formula, theory, interface energy [J/m²]
LaZn on BAs(001), ML-r2SCAN meta-GGA, -1.23